{"formula": "SiP2O7NH3", "sg": "P3", "case": "(11-20) surface, from the bulk band edges", "xc": "ML-r2SCAN+rVV10", "VBM depth below vacuum [eV]": 8.6}
{"formula": "W", "sg": "Im-3m", "case": "dilute In solute", "xc": "ML-r2SCAN", "ΔH_sol (elemental solute reference) [eV]": 2.0}
{"formula": "MgHf4N5", "sg": "I4/m", "xc": "ML-r2SCAN", "bulk elastic modulus [GPa]": 261}
{"formula": "HfPd3Sb7", "sg": "P-3", "xc": "ML-r2SCAN", "bare plasma frequency ωpl [eV]": 2.9}
{"formula": "ThSr6O8", "sg": "P-1", "case": "Cl_O, under the most favorable growth conditions for the defect", "xc": "ML-r2SCAN with HSE06 band edges", "remark": "further charges may be stable", "defect formation energy at mid-gap [eV]": -0.3}
{"formula": "Rh3Mg2Sb", "sg": "P-3m1", "case": "(01-11) surface", "xc": "ML-r2SCAN", "surface energy per unit area [J/m^2]": 1.5}
{"formula": "HfZr8Zn6Cu", "sg": "P4/mmm", "xc": "ML-HSE06", "estimated band gap [eV]": 0.0}
{"formula": "P4/mcc TaTe4(110) on P63mc ZnO(11-20)", "xc": "ML-r2SCAN+rVV10 with HSE06 band edges", "remark": "this method failed a lab check", "n-type Schottky barrier height [eV]": 0.5}
{"formula": "a-Al19Ba14.5Hf7.9O58.7", "xc": "ML-r2SCAN", "remark": "a learned potential made the glass", "DC dielectric constant": 12}
{"formula": "V2Ca2O7", "sg": "C2/m", "case": "Mo_V", "xc": "ML-HSE06", "remark": "further charges may be stable", "(0/+) charge transition level above the VBM [eV]": 3.7}
{"formula": "NbRh on CdSe(0001)", "xc": "ML-r2SCAN", "areal energy density of the interface [J/m^2]": 0.5}
{"formula": "iridium(111) contact to ML platinum disulfide", "xc": "ML-r2SCAN+rVV10 with HSE06 band edges", "remark": "this method failed a lab check", "n-type Schottky barrier height [eV]": 1.3}